Crystal  Space group  Theory  Bulk modulus [GPa]
Rh4Pd  R-3m  ML-r2SCAN+rVV10  271
UO2Br2·3H2O  P21/c  ML-r2SCAN+rVV10  22
Hf4ZnN3  Pm-3m, No. 221  ML-r2SCAN meta-GGA  218
BiAs4PdPt4Se11  P1, No. 1  ML-r2SCAN meta-GGA  66
HfTc3O8  Cm, No. 8  ML-r2SCAN meta-GGA  195
KTiW3Ge8N16  P-6m2, No. 187  ML-r2SCAN+rVV10  95
ThCu9SeS8  Pmn2_1, No. 31  ML-r2SCAN+rVV10  91
Li4ScOsO6  C2, No. 5  ML-r2SCAN meta-GGA  101
Rh2Ge3Te3  R-3, No. 148  ML-r2SCAN+rVV10  101
CaY3PdAu3Si4  C2/m, No. 12  ML-r2SCAN meta-GGA  102
SrScI4Br  P1  ML-r2SCAN+rVV10  14
NASICON-type Na4Zr2Si3O12  -  ML-r2SCAN meta-GGA  105